## amorphous Ge18P18Si9W55
ML-r2SCAN with HSE06's shift results
remark: a learned potential made the glass; this method failed a lab check
predicted Tauc band gap: 2.55 eV

## amorphous Ge22.4Al8.9B4.3O64.5
ML-r2SCAN with HSE06's shift results
remark: a learned potential made the glass; this method failed a lab check
predicted Tauc band gap: 4.77 eV

## amorphous Ga44Ni28Hf20B8 oxide
ML-r2SCAN with HSE06's shift results
remark: a learned potential made the glass; this method failed a lab check
predicted Tauc band gap: 4.37 eV

## amorphous LaTe (atomic ratio La:Te = 31:69)
ML-r2SCAN with HSE06's shift results
remark: a learned potential made the glass; this method failed a lab check
predicted Tauc band gap: 1.51 eV